Approximate values from a learned model for possibly hypothetical materials (not simulated directly)

With ML-r²SCAN, we obtain for Cu12Ag10Sb5Pt3 in P4/mmm, #123 an ε2^inter(0.5 eV) of 94.
With ML-r²SCAN, we obtain for SrFeZnAl2 in P4/mmm, #123 an ε2^inter(0.5 eV) of 10.3.
With ML-r²SCAN, we obtain for MgTi5Al15H3 in R3c, #161 an ε2^inter(0.5 eV) of 79.
Calculations on Ba2MnZn4Ge3 in P-4m2 with ML-r²SCAN yield an ε2^inter(0.5 eV) of 30.0.